Properties predicted by machine learning for materials that may not exist (not calculations).

Crystal	Space group	Method	Modulus of rigidity (G) [GPa]
Au9Sc	C2/m	ML-r²SCAN	25